Surrogate-model predictions for real and hypothetical materials:

Calculations on an Al₀.₈₇₅Ga₀.₁₂₅As₀.₃₁₂₅P₀.₆₈₇₅/AlₓGa₁₋ₓAs (x = 0.8125) heterostructure grown on Ge(110) with ML-HSE06 + SOC (remark: this method failed a lab check) yield a conduction band discontinuity ΔE_c (positive if higher in Al₀.₈₁₂₅Ga₀.₁₈₇₅As) of 0.23 eV.
With ML-HSE06 + SOC, we obtain for an arsenic/Ge₁₋ₓSnₓ (x = 0.03125) heterostructure grown on Si₀.₆₈₇₅Ge₀.₃₁₂₅(001) (remark: this method failed a lab check) a conduction band discontinuity ΔE_c (positive if higher in Ge₀.₉₆₈₇₅Sn₀.₀₃₁₂₅) of 0.11 eV.
Calculations on In0.5625Al0.4375As/In0.5Ga0.5As0.125P0.875 on In0.375Ga0.625As(001) with ML-HSE06 + SOC (remark: this method failed a lab check) yield a conduction band discontinuity ΔE_c (positive if higher in In₀.₅Ga₀.₅As₀.₁₂₅P₀.₈₇₅) of 0.02 eV.
Calculations on an In₀.₂₅Al₀.₃₁₂₅Ga₀.₄₃₇₅As₀.₆₈₇₅Sb₀.₃₁₂₅/InAs₁₋ₓPₓ (x = 0.9375) heterostructure grown on InP(001) with ML-HSE06 + SOC (remark: this method failed a lab check) yield a conduction band discontinuity ΔE_c (positive if higher in InAs₀.₀₆₂₅P₀.₉₃₇₅) of -0.27 eV.
Calculations on a Si₀.₁₈₇₅Ge₀.₆₈₇₅Sn₀.₁₂₅/AlₓGa₁₋ₓAs (x = 0.125) heterostructure grown on Si₀.₃₇₅Ge₀.₆₂₅(001) with ML-HSE06 + SOC (remark: this method failed a lab check) yield a conduction band discontinuity ΔE_c (positive if higher in Al₀.₁₂₅Ga₀.₈₇₅As) of 0.07 eV.
Calculations on a gallium antimonide/In₀.₁₈₇₅Al₀.₈₁₂₅As₀.₁₂₅Sb₀.₈₇₅ heterostructure grown on InP(001) with ML-HSE06 + SOC (remark: this method failed a lab check) yield a conduction band discontinuity ΔE_c (positive if higher in In₀.₁₈₇₅Al₀.₈₁₂₅As₀.₁₂₅Sb₀.₈₇₅) of -0.06 eV.
With ML-HSE06 + SOC, we obtain for Al0.3125Ga0.6875N/In0.25Al0.75N on AlN(10−10) (remark: this method failed a lab check) a conduction band discontinuity ΔE_c (positive if higher in In₀.₂₅Al₀.₇₅N) of -0.39 eV.
With ML-HSE06 + SOC, we obtain for a ZnₓMg₁₋ₓTe (x = 0.8125)/CdS₁₋ₓTeₓ (x = 0.375) heterostructure grown on MgS₀.₈₁₂₅Te₀.₁₈₇₅(001) (remark: this method failed a lab check) a conduction band discontinuity ΔE_c (positive if higher in CdS₀.₆₂₅Te₀.₃₇₅) of -1.25 eV.